Estimated by a model fitted to DFT

crystal	symmetry	system	theory	result
4H-silicon carbide	P6_3mc, no. 186	O–Fe defect pair (O_i–Fe_i)	ML-DFT-HSE06	complex binding energy (> 0 is attractive) for neutral pair from neutral constituents 1.15 eV
diamond cubic silicon	Fd-3m, no. 227	Cu–S defect pair (Cu_i–S_Si)	ML-DFT-HSE06	complex binding energy (> 0 is attractive) for EF at the CBM 1.14 eV
monoclinic hafnium oxide	P2_1/c, no. 14	N–Se defect pair (N_i–Se_O)	surrogate DFT-HSE06	complex binding energy (> 0 is attractive) for Se_O^0 + N_i^-1 -> (Se_O-N_i)^-1 0.28 eV
hexagonal boron nitride	-	Sn–Nb defect pair (Sn_B–Nb_B)	surrogate DFT-HSE06	complex binding energy (> 0 is attractive) for neutral pair from neutral constituents 1.34 eV
beta-gallium oxide	-	O–P defect pair (O_i–P_O)	estimated DFT-HSE06	complex binding energy (> 0 is attractive) for EF at the CBM -0.15 eV
rutile TiO2	P42/mnm	Cu on Ti's site next to interstitial Ni	ML-predicted DFT-HSE06	complex binding energy (> 0 is attractive) for Fermi level at the host's own trapped hole's level 0.5 eV
germanium-I	-	Li–Sb defect pair (Li_i–Sb_Ge)	ML-predicted DFT-HSE06	complex binding energy (> 0 is attractive) for EF at midgap -0.3 eV
alpha-tin monoxide	P4/nmm, no. 129	S–N defect pair (S_O–N_O)	ML-DFT-HSE06	complex binding energy (> 0 is attractive) for EF at the CBM 0.02 eV